Neural-network predictions for known or invented materials.

Within ML-r²SCAN+rVV10 with HSE06 band edges, P-6m2 NbN(10-10) on P-3m1 La2O3(0001) (remark: this method failed a lab check) is found to have an electron Schottky barrier of 2.93 eV.

Within ML-DFT (r2SCAN), rhombohedral strontium platinum telluride Sr<sub>3</sub>PtTe<sub>4</sub> (R-3m) is found to have an estimated E<sub>g</sub> of 0.11 eV.

tetragonal sodium aluminum fluoride Na<sub>5</sub>Al<sub>3</sub>F<sub>14</sub> (P4/mnc) was studied in ML-DFT (r2SCAN), where its hole effective mass m<sub>p</sub>* equals 12.5 m0.

rhombohedral C1 Pt3 Te1 (R-3) was studied in ML-r²SCAN+rVV10, where its estimated E<sub>g</sub> equals 0.00 eV.

A (110)-oriented surface of cubic Ca5 P6 Sn3 Te2 (I-43m) was studied in ML-r²SCAN+rVV10, where its ionization potential (IP) equals 4.63 eV.

Within ML-r²SCAN+rVV10, amorphous Zn40Si37W23 oxide (remark: a learned potential made the glass) is found to have a mass density of 4.47 g/cm3.

monolayer BiOBr on PtTe was studied in ML-r²SCAN+rVV10, where its ideal work of separation (unrelaxed) equals 0.24 J/m2.

A (11-1)-oriented surface of monoclinic scandium molybdenum nitride Sc<sub>2</sub>MoN (P2<sub>1</sub>/m) was studied in ML-DFT (r2SCAN), where its workfunction equals 3.21 eV.